Estimates, from a fitted model

For each compound: ML-estimated shear modulus [GPa]; ML-estimated elastic modulus [GPa]
Fe7As3 | 38.3, 110
Pd19Ge12 | 40.2, 110
SrCdGe₂As₄ | 23.8, 60
Sc₄PdCd | 34.6, 90
Ca₂YCu₃O₇ | 66, 170
BiCl2 | 10.7, 27
Ba2O17Si6Sr3 | 42.8, 110
TiIrO₄ | 95, 250
Ba₂Te₂SF₁₄ | 11.1, 28
WNbTa | 75, 200
MnSi2 | 119, 290
Gd₂CaGa₂O₇ | 63, 160
SrZn(CO3)2 | 37.2, 100
Ce₃O₂₈S₆Si₂ | 26.8, 66
HoFe₆Ge₆ | 84, 210
Bi₂Ca₃O₁₄SiTe₅ | 26.1, 66
orthorhombic Co₂PtB₂ (space group Cmmm) | 91, 240
cubic perovskite RbSrF₃ | 21.9, 56
Bi₁.₉La₀.₁Ti₂O₇ | 57, 140
Ti₀.₉₆Hf₀.₀₄As | 70, 180
MgNi₂₁B₂₀ | 111, 290
Cr₂GaB | 109, 270
Al0.28Pt3.72 (space group Pm-3m) | 67, 180
Ti₃GaBBr | 75, 190